Estimates for ideal, clean interfaces

ML-estimated r2SCAN+rVV10 predicts that an Ac (111)/ScSi (001) stack has a work per unit area to separate the interface into two free surfaces of 1.87 J m-2.
ML-estimated r2SCAN+rVV10 predicts that the CrB-structured VB (101)–Pb (111) interface (remark: this method has passed no lab check, and failed one on pairs that react) has a reversible work per unit area to separate the interface into two free surfaces of 1.87 J m-2.
ML-estimated r2SCAN+rVV10 predicts that Pm-3m ZrRu(100) on Pnma Ni2Si(100) has a work per unit area to separate the interface into two free surfaces of 4.68 J m-2.
ML-estimated r2SCAN+rVV10 predicts that the rock salt-structured NaF (110)–TiAl (101) interface (remark: this method failed a lab check: a work of adhesion's change between two substrates) has a reversible work per unit area to separate the interface into two free surfaces of 0.77 J m-2.
ML-estimated r2SCAN+rVV10 predicts that a WC (10-10)/TaO2 (110) stack has a work per unit area to separate the interface into two free surfaces of 2.65 J m-2.
ML-estimated r2SCAN+rVV10 gives the TaN-ended ε-Fe2N-structured Ta2N (11−21)–Ca (111) interface (remark: this method has passed no lab check, and failed one on pairs that react) a reversible work per unit area to separate the interface into two free surfaces of 1.99 J m-2.
ML-estimated r2SCAN+rVV10 gives a HfB2 (0001)/hexagonal GaN (0001)B stack (remark: this method failed a lab check: work of separation) a work per unit area to separate the interface into two free surfaces of 4.73 J m-2.
ML-estimated r2SCAN+rVV10 gives a MoB2 (10-14)/NaCl (100) stack (remark: this method failed a lab check: work of separation) a work per unit area to separate the interface into two free surfaces of 0.59 J m-2.
ML-estimated r2SCAN+rVV10 gives a tetragonal MoO2 (100)/Nb (110) stack a work per unit area to separate the interface into two free surfaces of 3.42 J m-2.
ML-estimated r2SCAN+rVV10 predicts that an AuSn (0001)/trigonal La2O3 (01-11) stack (remark: this method failed a lab check: work of separation) has a work per unit area to separate the interface into two free surfaces of 0.92 J m-2.
ML-estimated r2SCAN+rVV10 predicts that a HgCdO2 (11-1)/TiS2 (0001) stack has a work per unit area to separate the interface into two free surfaces of 0.48 J m-2.
ML-estimated r2SCAN+rVV10 predicts that a Nb2AlC (0001)/RbHoSe2 (0001) stack (remark: this method failed a lab check: work of separation) has a work per unit area to separate the interface into two free surfaces of 0.39 J m-2.
ML-estimated r2SCAN+rVV10 gives a HfTe3 (001)/YAg (100) stack a work per unit area to separate the interface into two free surfaces of 2.3 J m-2.
ML-estimated r2SCAN+rVV10 gives the TaN (11−20) (ε-TaN type)–Rh (001) interface (remark: this method has passed no lab check, and failed one on pairs that react) a reversible work per unit area to separate the interface into two free surfaces of 3.13 J m-2.
ML-estimated r2SCAN+rVV10 predicts that a GdSb (100)/Ag2BaGeS4 (001) stack (remark: this method failed a lab check: work of separation) has a work per unit area to separate the interface into two free surfaces of 0.93 J m-2.
ML-estimated r2SCAN+rVV10 gives P63/mmc Lu(0001) on Pnma Ir2Si(010) a work per unit area to separate the interface into two free surfaces of 4.73 J m-2.